Surrogate-model predictions

Compound & Functional & Remark & Work of separation [J/m²] \\
\hline
film of AuZn(110) on Sr$_2$Nb$_5$O$_9$(001) & surrogate r2SCAN+rVV10 & - & 1.4 \\
Sn(100) on Ta2Si(101) (CuAl2 structure) & surrogate r2SCAN+rVV10 & this method has passed no lab check, and failed one on pairs that react & 2.3 \\